# Estimates from a network trained on simulations for known or invented materials

| Compound | Space group | Theory | Rms Fermi velocity [×10⁵ m/s] |
|---|---|---|---|
| rhombohedral SrMg₅AgGe₃Au₃ | R3̄m | ML-DFT (r2SCAN) | 7.2 |
| orthorhombic Cr₂ErB₆ | Pmmm | ML-DFT (r2SCAN) | 2.8 |
| tetragonal BaLa₄In₅ | P4/mmm | ML-DFT (r2SCAN) | 4.5 |
| Ca2PrPd3 | Cmmm | ML-DFT (r2SCAN) | 6.5 |